# Learned estimates of DFT results

monolayer GeS in contact with Pd (110) by ML-r2SCAN+rVV10 -> W$_{ad}$ (unrelaxed) 3.46 J m⁻²
CuPd (110) deposited on GeO$_{2}$ (101) (rutile type) by ML-r2SCAN+rVV10 with HSE06 band edges -> n-SBH 0.82 eV
NaGa(CO$_{3}$)$_{2}$ [R$\bar{3}$] by ML-r2SCAN -> hole effective mass m$_{p}$* 5.7 m_e
NaZr$_{2}$CH$_{2}$(11$\bar{2}$0) [P$\bar{3}$m1] by ML-RPBE -> RPBE adsorption energy of N -1.60 eV